Crystal	Symmetry	Theory	Result
Li$_2$SrSnSe$_4$	P2$_1$, monoclinic	ML-r2SCAN+rVV10	hole mass 0.91 m_e
Ca2MnZrO6	Pmma	ML-r2SCAN+U	hole mass 2.99 m_e
GdTaO$_3$	P2$_1$, monoclinic	ML-r2SCAN, without spin-orbit coupling, averaged at 300 K, over all directions	mean hole mass 1.16 mₑ
ordered CsPrTe$_{0.5}$S$_{1.5}$	P3m1, trigonal	ML-r2SCAN+rVV10	hole mass 0.83 m_e